Estimated by a model fitted to DFT

compound	functional	remark	W_sep [J m⁻²]
MgBe₂N₂(0001) (P-3m1) on a ScNbO₄(110) (P2/c) substrate	surrogate r2SCAN+rVV10	-	0.76
CsCuO(110) (Cmcm) on a ZnSe(110) (F-43m) substrate	surrogate r2SCAN+rVV10	-	0.27
Li(110) (Im-3m) on a Sr₂Ge(100) (Pnma) substrate	surrogate r2SCAN+rVV10	this method failed a lab check: work of separation	0.83
AuSn₄(110) (Ccce) on a BaSnO₃(100) (Pm-3m) substrate	surrogate r2SCAN+rVV10	this method failed a lab check: work of separation	1.18
P4/mmm TaRu(110) on Pnma PdGe(101)	surrogate r2SCAN+rVV10	-	3.9
NbAs(101) (I4₁md) on an Ir(110) (Fm-3m) substrate	surrogate r2SCAN+rVV10	-	4.27
Cmcm CrB(010) on Pbam PbZrO3(001)	surrogate r2SCAN+rVV10	this method failed a lab check: work of separation	3.67
Pm-3m TiRe(100) on I-42d CuGaSe2(110)	surrogate r2SCAN+rVV10	this method failed a lab check: work of separation	2.62
Ir₂Si(010) (Pnma) on a ScNbO₄(110) (P2/c) substrate	surrogate r2SCAN+rVV10	this method failed a lab check: work of separation	1.19
NiAl(110)/MgO(110) interface	surrogate r2SCAN+rVV10	this method failed a lab check: a work of adhesion's change between two substrates	1.98
CaGa₂As₂(11-20) (R-3m) on a ScF₃(110) (Pm-3m) substrate	surrogate r2SCAN+rVV10	-	0.65
R-3m RbHoSe2(10-14) on Fm-3m Li2Te(111)	surrogate r2SCAN+rVV10	-	0.51
Ni₃Sn₄(100) (C2/m) on a LaS(100) (Fm-3m) substrate	surrogate r2SCAN+rVV10	-	2.02
Ni₃Ge(100) (Pm-3m) on a Lu₂Sn₂O₇(110) (Fd-3m) substrate	surrogate r2SCAN+rVV10	this method failed a lab check: work of separation	1.65
AcH₂(111) (Fm-3m) on a CuAl₂(110) (I4/mcm) substrate	surrogate r2SCAN+rVV10	-	1.66
Pm-3n Nb3Ge(111) on P21/m TaSe3(10-1)	surrogate r2SCAN+rVV10	-	2.39
W(100) (Im-3m) on a ScSb(100) (Fm-3m) substrate	surrogate r2SCAN+rVV10	-	2.89
ThN(100) (Fm-3m) on a TmIn₃(100) (Pm-3m) substrate	surrogate r2SCAN+rVV10	-	1.84
R-3m TlBiTe2(10-14) on P21/m HfSe3(001)	surrogate r2SCAN+rVV10	-	0.35
Fm-3m Cu(100) on I4/mmm HfH2(112)	surrogate r2SCAN+rVV10	-	2.54
Nb₅Te₄(100) (I4/m) on a SrMnO₃(110) (Pm-3m) substrate	surrogate r2SCAN+rVV10	this method failed a lab check: work of separation	1.22
Tl(0001)/Ta-ended Ta₂B(001) interface	surrogate r2SCAN+rVV10	this method has passed no lab check, and failed one on pairs that react	2.09
Ru₂Si(010) (Pnma) on a RbTbSe₂(10-14) (R-3m) substrate	surrogate r2SCAN+rVV10	this method failed a lab check: work of separation	1.27
I4/mmm HfH2(101) on R3m KNO3(11-20)	surrogate r2SCAN+rVV10	this method failed a lab check: work of separation	0.77